Rough figures, taken from calculations and perturbed at random

We ran approximate HSE06 on S on N's site next to Zr on Al's site in wurtzite AlN (P63mc) and found that its association energy (Fermi level in the middle of the gap, positive = bound) is -0.81 eV.